Estimates, from a fitted model

Columns: ML-estimated high-frequency relative permittivity; ML-estimated shear modulus μ [GPa]; ML-estimated modulus of compression [GPa]; ML-estimated point of fusion [K]
I₃ZnGaO₇, 4.3, 24.9, 46.6, 920
Te₂Zn₀.₉Hg₀.₁ (space group I4/mcm, No. 140), 13, 20.5, 41.4, 960
Fe₃Ho₃Nd₂SO₁₅, 4.2, 59, 146, 1700
Mg₂Si₀.₂₅Ge₀.₇₅, 14, 47.2, 54, 1300
Co₃SF₁₂, 2.0, 19.8, 34.2, 690
CrN₂, 17, 255, 332, 1900
Nd₁.₈Eu₀.₂Mn₃Sb₄S₁₂ (space group C2/m, No. 12), 10, 24.8, 47.5, 1200
Ag₁.₉₉Te₀.₆Se₀.₄, 12, 14.3, 59, 1100
NaSrF3, 1.9, 30.0, 55, 1300
PbZn₀.₀₂Ni₀.₉₈O₂.₉₃, 6.8, 58, 156, 1400
EuBr₂, 3.3, 12.5, 28.8, 1000
BaCu2SnO4, 4.3, 30.3, 80, 1400
CBr₂ (space group P6₃/mmc, No. 194), 3.7, 5.4, 9.2, 350
In0.54Ge0.46Te, 19, 16.6, 32.1, 820
BeY2S4, 5.5, 31.2, 72, 1700
TaEuO₄, 4.4, 75, 170, 2200
Sb₂SeSn₂O₄, 8, 28.9, 55, 1100
ZnBa₄Te₃O₁₂, 4.1, 37.2, 82, 1500
MgAs₂, 9, 19.6, 41.1, 1000
TaI₅, 6.6, 7.1, 11.2, 660
Cl11Cr2Cs5, 2.8, 6.9, 14.0, 900
Zn3SnTeSe7, 7.9, 17.7, 32.6, 980
Al₀.₇Bi₀.₃CuSe₂, 8, 21.9, 53, 1100
Ge3(EuO3)4 (space group I-43d), 3.7, 53, 124, 1900
S₀.₁Mg₁.₉Sn, 16, 27.4, 42.2, 1000
Mn₃SrO₇, 5.1, 50, 90, 1600
ZnPr₂O₄, 4.5, 58, 129, 1900
PrCaSbO, 9, 34.4, 67, 2000
Sc₂La₄O₉, 4.2, 64, 140, 2500
Hg₄KOF₇, 3.0, 15.4, 66, 800
KO₀.₀₄Cl₀.₉₆, 2.2, 9.3, 18.4, 980
Fe₄P₁₂Pd, 19, 122, 158, 1400